Surrogate-model predictions

According to surrogate r2SCAN+rVV10, C2/c Cu6Sn5(100) on P6/mmm YSi2(11-20) has a work of separation of 1.39 J/m².
At the surrogate r2SCAN+rVV10 level, Pbcn V2C(010) on Pm-3m Ca3PN(110) (remark: this method failed a lab check: work of separation) shows a work of separation of 1.98 J/m².
At the surrogate r2SCAN+rVV10 level, Im-3m K(111) on Pm-3n Nb3Pt(111) shows a work of separation of 1.21 J/m².
At the surrogate r2SCAN+rVV10 level, hexagonal Ti (10-10) grown on tetragonal YPO4 (100) (remark: this method failed a lab check: work of separation) shows a work of separation of 1.58 J/m².